Compound	Functional	Remark	Energy of formation from the elements [eV per atom]
amorphous Al58Si27Y15 oxynitride with 16% N	ML-r2SCAN+rVV10	a learned potential made the glass	-2.92
amorphous Ta64Ni32Al4	ML-DFT (r2SCAN)	a learned potential made the glass	-0.03
amorphous SiO2-Ga2O3-ZnO (molar ratio 64.8:13.6:21.6)	ML-r2SCAN+rVV10	a learned potential made the glass	-2.52
amorphous Hf63S37 oxynitride with 50% N	ML-r2SCAN+rVV10	a learned potential made the glass	-2.22
amorphous Sb75Te20Ge5	ML-r2SCAN+rVV10	a learned potential made the glass	0.10
amorphous Si44Al33Y23 oxide	ML-r2SCAN+rVV10	a learned potential made the glass	-3.26
amorphous Se59Sc41 oxynitride with 46% N	ML-r2SCAN+rVV10	a learned potential made the glass	-1.54
amorphous Te53Sn29Sb18	ML-r2SCAN+rVV10	a learned potential made the glass	-0.06
amorphous Co55Ti32Fe13	ML-DFT (r2SCAN)	a learned potential made the glass	-0.10
amorphous Se46Te40Ge14	ML-r2SCAN+rVV10	a learned potential made the glass	-0.01
amorphous N45Ta39H16 at 2.957 g/cm³	ML-r2SCAN+rVV10	a learned potential made the glass	-0.66
amorphous Ni93Co7 oxide	ML-r2SCAN+rVV10	a learned potential made the glass	-1.32